{"compound": "VB2 (10-12)/cubic La2O3 (110) contact", "method": "ML-r²SCAN+rVV10 with HSE06 band edges", "remark": "this method failed a lab check", "electron barrier [eV]": 1.19}